Learned estimates of DFT results for real and hypothetical materials (not calculations).

Crystal & Space group & Case & Theory & Remark & Result \\
\hline
Bi$_{3}$Ca/Al$_{2}$O$_{3}$ stack & - & - & ML-r2SCAN meta-GGA & a learned potential made the glass; this method failed a lab check & effective work function 3.62 eV \\
C$_{8}$H$_{14}$O$_{10}$S$_{2}$ & P2$_{1}$ & - & ML-r2SCAN+rVV10 & - & mean electron mass 5.7 m_e \\
ThNiAuGaAl & P4/nmm & - & ML-r2SCAN meta-GGA & - & bulk modulus 124 GPa \\
Na$_{0.5}$Ag$_{0.5}$NbO$_{3}$/NaSbO$_{3}$ heterostructure grown on KTaO$_{3}$(001) & - & - & an ML model of a dielectric-dependent hybrid + spin-orbit coupling & this method failed a lab check & hole barrier from the first layer into the second 1.16 eV \\
In$_{0.375}$Ga$_{0.625}$As$_{0.5}$P$_{0.5}$/AlAs$_{0.5625}$Sb$_{0.4375}$ heterostructure grown on GaAs(001) & - & - & ML-HSE06 + spin-orbit coupling & this method failed a lab check & electron barrier from the first layer into the second 0.10 eV \\
Fe$_{4}$Mg & I4/m & Fe vacancy diffusion, path: the easiest & ML-r2SCAN on a learned potential's paths & - & migration barrier 0.60 eV \\
Ni$_{2}$InSb$_{3}$ & P$\bar{6}$m2 & - & ML-r2SCAN+rVV10 & - & energy of formation -0.15 eV/atom \\
BiAlO$_{3}$ (010) & P2$_{1}$/c & - & ML-r2SCAN meta-GGA & - & ionization energy 5.68 eV \\
LiBAs & P-3m1 & S on As's site & ML-r2SCAN with HSE06 band edges & further charges may be stable & transition level above valence band (+1/0) 0.81 eV \\
Sr$_{3}$Al$_{6}$Ni$_{2}$Se$_{16}$ & C2/c & - & ML-r2SCAN+rVV10 & - & bulk modulus 38.5 GPa \\
SiY/SiO$_{2}$ stack & - & - & ML-r2SCAN meta-GGA & a learned potential made the glass & unrelaxed work of separation 1.88 J/m² \\
PbO & P63mc & neutral O vacancy, O-rich & ML-r2SCAN+U & - & defect formation energy 3.51 eV \\
La$_{3}$GaO$_{6}$ & Ia$\bar{3}$ & paired La-on-Ga and Ga-on-La antisites, charge: 0 & ML-r2SCAN meta-GGA & - & energy to exchange two nearby atoms 0.52 eV \\
Mg$_{3}$CoFe$_{8}$O$_{16}$ & I$\bar{4}$2d & - & ML-r2SCAN+U & - & bulk modulus 178 GPa \\
HfAl$_{3}$ on a GaN(10$\bar{1}$0) substrate & - & - & ML-r2SCAN meta-GGA & - & interface energy 0.60 J/m² \\
Pt(110) contact to single-layer WSi$_{2}$N$_{4}$ & - & - & ML-r2SCAN+rVV10 & - & unrelaxed work of separation 0.74 J/m² \\